# A fitted model's guesses for real and hypothetical materials (not simulated directly)

| Crystal | Space group | Functional | Birefringence (λ = 589 nm) |
|---|---|---|---|
| Y5Si3N9 | Cmce | ML-r2SCAN shifted to the HSE06 gap | 0.050 |
| YZrO2N | No. 73 | ML-r2SCAN shifted to the HSE06 gap | 0.149 |
| C6H16Cl2As2Ta | No. 9 | ML-r2SCAN+rVV10 shifted to the HSE06 gap | 0.100 |
| Sc2NpN4 | Pbam | ML-r2SCAN shifted to the HSE06 gap | 0.159 |
| Na3PdH5 | No. 127 | ML-r2SCAN shifted to the HSE06 gap+SOC | 0.058 |
| RbTl2SnF8 | No. 10 | ML-r2SCAN shifted to the HSE06 gap | 0.227 |
| Li2TaFeNi2O8 | No. 2 | ML-r2SCAN shifted to the HSE06 gap | 0.65 |
| platinum(II) sulfate | No. 84 | ML-r2SCAN shifted to the HSE06 gap | 0.110 |
| KPb2BiCl8 | No. 10 | ML-r2SCAN+rVV10 shifted to the HSE06 gap | 0.056 |
| Ba5As2Se6 | No. 12 | ML-r2SCAN+rVV10 shifted to the HSE06 gap | 0.59 |
| SrCaLa4O8 | No. 160 | ML-r2SCAN shifted to the HSE06 gap | 0.0216 |
| Zr(HSbO3)2 | No. 164 | ML-r2SCAN+rVV10 shifted to the HSE06 gap | 0.111 |
| Rb2MnCl5 | I4mm | ML-r2SCAN+U+rVV10 shifted to the HSE06 gap | 0.37 |
| Co2HgBr6 | C2/c | ML-r2SCAN+U+rVV10 shifted to the HSE06 gap | 0.097 |
| KSrScSi3S9 | No. 4 | ML-r2SCAN shifted to the HSE06 gap | 0.070 |
| C28H16Br4N4 | No. 2 | ML-r2SCAN+rVV10 shifted to the HSE06 gap | 0.65 |
| BeAl2Se4 | No. 62 | ML-r2SCAN+rVV10 shifted to the HSE06 gap | 0.046 |
| BAsF6 | No. 148 | ML-r2SCAN shifted to the HSE06 gap | 0.0106 |
| CaAu2Cl8 | P21/c | ML-r2SCAN shifted to the HSE06 gap | 0.29 |
| TlSnCl2F | No. 11 | ML-r2SCAN+rVV10 shifted to the HSE06 gap | 0.203 |
| Tl2CdSiSe4 | No. 121 | ML-r2SCAN+rVV10 shifted to the HSE06 gap | 0.230 |
| CsNaHgBr4 | No. 11 | ML-r2SCAN+rVV10 shifted to the HSE06 gap | 0.074 |
| Mn2TaO4 | No. 55 | ML-r2SCAN shifted to the HSE06 gap | 0.216 |
| Cs3K3Ca16Sb4As8 | No. 9 | ML-r2SCAN+rVV10 shifted to the HSE06 gap | 0.140 |
| C14H14Ba2S3 | No. 2 | ML-r2SCAN+rVV10 shifted to the HSE06 gap | 0.28 |
| RaTi3Cd5O13 | No. 1 | ML-r2SCAN shifted to the HSE06 gap | 0.086 |
| FrAs2 | No. 12 | ML-r2SCAN+rVV10 shifted to the HSE06 gap | 0.92 |
| NaLi2Cr3Sn3Se12 | Pm | ML-r2SCAN+rVV10 shifted to the HSE06 gap | 0.41 |
| K3TaPoSe3 | No. 160 | ML-r2SCAN shifted to the HSE06 gap+SOC | 0.111 |
| C32H24S2O2 | No. 5 | ML-r2SCAN+rVV10 shifted to the HSE06 gap | 0.38 |
| K2AcPuO6 | No. 14 | ML-r2SCAN+U shifted to the HSE06 gap | 0.0069 |
| RbSmP2S6 | No. 4 | ML-r2SCAN shifted to the HSE06 gap | 0.120 |